These calculated values have been blurred a little, so none is exact

Formula; Symmetry; System; Functional; Remark; Result
monoclinic HfO2; P21/c; nearest-neighbor pair of Sc substituting for Hf and S substituting for O; approximate HSE06; a level of S_O–Sc_Hf may be missing; fixed-charge binding energy (q = -1) 0.53 eV
β-Ga2O3; -; Mg on the Ga site next to a missing Ga atom; approximate HSE06; "Mg_Ga–v_Ga(-3) may not be converged; Mg_Ga–v_Ga can rearrange into a lower defect; the host may rearrange around v_Ga(-2); v_Ga can rearrange into a lower defect"; binding energy (positive if they attract) (Fermi level at mid-gap) -0.46 eV
hexagonal GaN; -; Mn substituting for Ga beside F replacing a N atom; approximate HSE06; -; Fermi-level-dependent binding energy at the conduction band's bottom 0.32 eV
bixbyite In2O3; -; C-on-O substitution directly beside the H interstitial; approximate HSE06; the host may rearrange around C_O–H_i(+3); binding energy (positive if they attract) (C_O(+2) + H_i(+1) → C_O–H_i(+3)) 0.07 eV